However they are worded, all statements below give machine-learned estimates of the named method's results, not calculations or measurements. Some random noise has been added.

For reference, the ML-estimated HSE06 pairwise binding energy for Ge containing substitutional F and substitutional F on the Ge site as nearest neighbours (remark: all defects neutral) is 1.9 eV.
For a system consisting of a vacancy decorated with two Be and one Ga on adjacent substitutional sites in Ge (remark: all defects neutral), the ML-estimated HSE06 total vacancy-dopant binding energy is 1.8 eV.
ML-estimated HSE06 | a vacancy with two Te on neighbouring lattice sites in Si after capturing one Cr atom in an interstitial position (remark: all defects neutral) | interstitial trapping energy | 1.3 eV
If ML-estimated HSE06 is used for the first-neighbour pair formed by a single Be atom replacing Si and Mn at an interstitial site in silicon, the resulting binding energy (energy released when two neutral defects form a neutral pair) is 2.26 eV.
